Learned estimates of DFT results (not simulated directly).

Calculations on 4H-SiC with an a-Si₀.₈Sm₀.₂O₁.₉ overlayer with ML-r2SCAN with hybrid band edges (remark: a learned potential made the glass; this method failed a lab check; 4f levels left out) yield a CBO (barrier for electrons) of 2.39 eV.
Calculations on GaN with an a-Ge₀.₆Ti₀.₄O₂ overlayer with ML-r2SCAN with hybrid band edges (remark: a learned potential made the glass; this method failed a lab check) yield a CBO (barrier for electrons) of 1.31 eV.